At the ML-r²SCAN+rVV10 level, amorphous Ge17Sb14Sn17S52 (remark: a learned potential made the glass) shows a ΔE<sub>form</sub> of -0.25 eV atom⁻¹.